# Neural-network predictions for materials that may not exist (not calculations)

Within ML-r²SCAN, Ga2Zn2MgSr (P-3m1, trigonal) is found to have an unscreened Drude plasma energy of 5.11 eV. SrNi4OP2 (P4/mmm) was studied in ML-r²SCAN, where its unscreened Drude plasma energy equals 4.03 eV. Within ML-r²SCAN, MgCo2Al (P4/mmm) is found to have an unscreened Drude plasma energy of 3.88 eV. Within ML-r²SCAN, Pt7As2 (P4_2/mnm, tetragonal) is found to have an unscreened Drude plasma energy of 3.30 eV. Sn4GaTi5Mg10Ca2 (P4/mmm, tetragonal) was studied in ML-r²SCAN, where its unscreened Drude plasma energy equals 2.02 eV. AlNiSc (C2, monoclinic) was studied in ML-r²SCAN, where its unscreened Drude plasma energy equals 3.02 eV. Pt8Sb2Te (C2/m, monoclinic) was studied in ML-r²SCAN, where its unscreened Drude plasma energy equals 3.56 eV. Within ML-r²SCAN, FeCu3S4 (P-43m, cubic) is found to have an unscreened Drude plasma energy of 1.80 eV. Ti2MoAs2 (P4/mbm) was studied in ML-r²SCAN, where its unscreened Drude plasma energy equals 3.68 eV. PdNi3Sc4 (Pbam, orthorhombic) was studied in ML-r²SCAN, where its unscreened Drude plasma energy equals 5.76 eV. Within ML-r²SCAN, Au8Cu4Sr (I4/mmm, tetragonal) is found to have an unscreened Drude plasma energy of 5.28 eV. Within ML-r²SCAN, Hf2ThLaN (Cmcm) is found to have an unscreened Drude plasma energy of 3.17 eV. V6NiInN2 (Fm-3m) was studied in ML-r²SCAN, where its unscreened Drude plasma energy equals 2.07 eV. CaPF (Cmcm, orthorhombic) was studied in ML-r²SCAN, where its unscreened Drude plasma energy equals 4.31 eV. Within ML-r²SCAN, LaNb4Mo6W3 (Imma) is found to have an unscreened Drude plasma energy of 4.53 eV. Within ML-r²SCAN, Sc2Ca3 (P4/mbm, tetragonal) is found to have an unscreened Drude plasma energy of 1.93 eV.